## monoclinic ordered AgTe0.5Se1.5 [No. 9]
ML-r2SCAN meta-GGA results
C66: 13.9 GPa

## tetragonal CrZn6Ag [No. 123]
ML-r2SCAN meta-GGA results
C66: 49.1 GPa

## monoclinic PrP3O9 [No. 11]
ML-r2SCAN meta-GGA results
C66: 30.9 GPa

## monoclinic Ba6PtO5 [No. 12]
ML-r2SCAN meta-GGA results
C66: 29.4 GPa

## tetragonal CaCo2MnO4 [No. 139]
ML-r2SCAN meta-GGA results
C66: 91.8 GPa

## La5Ge3N9 [Cmce]
ML-r2SCAN meta-GGA results
C66: 58.4 GPa

## CrRh2Pd [P4/mmm]
ML-r2SCAN meta-GGA results
C66: 139.5 GPa

## tetragonal Ca3Sc2O5Te [No. 123]
ML-r2SCAN meta-GGA results
C66: 85.6 GPa